Learned estimates of DFT results for known or invented materials (not first-principles results):

YBiS3 (Pnma, #62) | ML-HSE06 hybrid DFT | estimated E_g (direct): 2.4 eV
TlFeCrO6 (P-31c) | ML-r2SCAN meta-GGA | hole effective mass in the ab plane: 4 m_e
Li3NbO4 (I-43m), Mo on Nb's site | ML-DD-RSH-CAM (remark: further charges may be stable) | (+/0) thermodynamic transition level below the conduction band edge: 2.2 eV
NaH3F4 (Cmm2, #35) | ML-r2SCAN shifted to the HSE06 gap | ideal solar conversion efficiency of a 0.5 micron thick PV cell without phonon-assisted absorption: 0 %